Surrogate-model predictions

At the ML-r2SCAN+rVV10 level, a film of Li(110) on sinoite-type Si2N2O(010) (remark: this method failed its lab check) shows a work of separation W_sep of 2.5 J m⁻².
At the ML-r2SCAN+rVV10 level, a LaMg2(100) (Fd-3m)/Mo2N(001) (I41/amd) junction shows a work of separation W_sep of 2.7 J m⁻².
At the ML-r2SCAN+rVV10 level, a BaS3(101) (P-421m)/PrNbO4(22-1) (C2/c) junction shows a work of separation W_sep of 0.9 J m⁻².
At the ML-r2SCAN+rVV10 level, a RuO2(100) (P42/mnm)/PdS(001) (P42/m) junction (remark: this method failed a lab check: work of separation) shows a work of separation W_sep of 0.8 J m⁻².